Estimates for ideal, clean interfaces

surrogate r2SCAN+rVV10 predicts that a film of In (110) (I4/mmm) on HoTl (100) (Pm-3m) has a work of separation of 2.1 J/m². surrogate r2SCAN+rVV10 predicts that a film of Zr5Te6 (10-11) (P-3m1) on YPd3 (110) (Pm-3m) has a work of separation of 2.1 J/m². surrogate r2SCAN+rVV10 gives a film of Tm2O2S (0001) (P-3m1) on SiC (100) (F-43m) a work of separation of 2.3 J/m². surrogate r2SCAN+rVV10 gives a film of K2PdCl6 (111) (Fm-3m) on InSe (0001) (P63/mmc) a work of separation of 0.2 J/m². surrogate r2SCAN+rVV10 gives P-3m1 SiTe2(01-11) on Fd-3m TiW(110) [bcc (110)] a work of separation of 3 J/m². surrogate r2SCAN+rVV10 predicts that a film of TaIr3 (100) (Pm-3m) on PdGe (101) (Pnma) has a work of separation of 4 J/m². surrogate r2SCAN+rVV10 gives a film of ZrH2 (112) (I4/mmm) on TaC (100) (Fm-3m) a work of separation of 2.2 J/m². surrogate r2SCAN+rVV10 gives a film of Pt2Si (101) (I4/mmm) on In (110) (I4/mmm) a work of separation of 2.2 J/m². surrogate r2SCAN+rVV10 predicts that a film of Y2C (0001) (R-3m) on Ge4As2Te7 (0001) (R-3m) (remark: this method failed a lab check: work of separation) has a work of separation of 2 J/m². surrogate r2SCAN+rVV10 predicts that a film of Co2AlSi2 (0001) (P-3m1) on Ag2GeS3 (010) (Cmc21) (remark: this method failed a lab check: work of separation) has a work of separation of 1.4 J/m². surrogate r2SCAN+rVV10 gives a film of NdOBr (001) (P4/nmm) on KO (111) (Cmce) a work of separation of 0.2 J/m². surrogate r2SCAN+rVV10 gives a film of LaZn (110) (Pm-3m) on HfSiO4 (100) (I41/amd) (remark: this method failed a lab check: work of separation) a work of separation of 1.3 J/m². surrogate r2SCAN+rVV10 gives Mg(0001) on Pt-ended PtCoO2(0001) (delafossite structure) (remark: this method has passed no lab check, and failed one on pairs that react) a work of separation of 4.4 J/m². surrogate r2SCAN+rVV10 gives P63/mmc Cd(0001) on F-43m BeSe(110) (remark: this method failed a lab check: work of separation) a work of separation of 0.4 J/m². surrogate r2SCAN+rVV10 predicts that Cmcm FeAl6(100) on P6/mmm ScB2(10-11) has a work of separation of 2.6 J/m². surrogate r2SCAN+rVV10 gives a film of Sb2Te3 (0001) (R-3m) on Ho2O2Se (0001) (P-3m1) a work of separation of 0.3 J/m². surrogate r2SCAN+rVV10 predicts that a film of Bi2Ru2O7 (100) (Fd-3m) on Ta (100) (Im-3m) has a work of separation of 5.1 J/m². surrogate r2SCAN+rVV10 gives a film of Na (111) (Im-3m) on Ti (0001) (P63/mmc) a work of separation of 1.2 J/m². surrogate r2SCAN+rVV10 gives a film of TiSi (110) (Pnma) on LiTl (100) (Pm-3m) a work of separation of 1.5 J/m². surrogate r2SCAN+rVV10 predicts that a film of ZnF2 (100) (P42/mnm) on GeTe (100) (Fm-3m) has a work of separation of 0.3 J/m². surrogate r2SCAN+rVV10 predicts that a film of LiTl (110) (Pm-3m) on TaAs2 (20-1) (C2/m) has a work of separation of 1.5 J/m². surrogate r2SCAN+rVV10 gives a film of Ac (111) (Fm-3m) on ZrS2 (0001) (P-3m1) (remark: this method failed a lab check: work of separation) a work of separation of 1.8 J/m². surrogate r2SCAN+rVV10 predicts that a film of YNiSb (110) (F-43m) on VFeSb (110) (F-43m) has a work of separation of 2.3 J/m². surrogate r2SCAN+rVV10 predicts that a film of TiAl3 (112) (I4/mmm) on Ta5Ge3 (101) (I4/mcm) has a work of separation of 3.3 J/m². surrogate r2SCAN+rVV10 gives a film of Ca (111) (Fm-3m) on NaCl (110) (Fm-3m) (remark: this method failed a lab check: work of separation) a work of separation of 0.4 J/m². surrogate r2SCAN+rVV10 predicts that a film of Ba3SnO (100) (Pm-3m) on HgCdO2 (11-1) (C2/m) (remark: this method failed a lab check: work of separation) has a work of separation of 2.2 J/m². surrogate r2SCAN+rVV10 predicts that P6/mmm LaGa2(0001) on Fd-3m YNi2(111) has a work of separation of 2.8 J/m². surrogate r2SCAN+rVV10 predicts that Fm-3m Ir(100) on F-43m ZnSe(110) (remark: this method failed a lab check: work of separation) has a work of separation of 2.5 J/m². surrogate r2SCAN+rVV10 predicts that Cmcm LaRh(010) on P6/mmm YB2(10-10) has a work of separation of 3.6 J/m². surrogate r2SCAN+rVV10 gives a film of SrSn (111) (Cmcm) on PrHg (110) (Pm-3m) a work of separation of 1.4 J/m². surrogate r2SCAN+rVV10 gives Pm-3m YMg(100) on Fd-3m TiW(110) [bcc (110)] a work of separation of 2.7 J/m². surrogate r2SCAN+rVV10 gives P4/nmm CaHI(001) on Fm-3m ThO2(111) a work of separation of 0.3 J/m².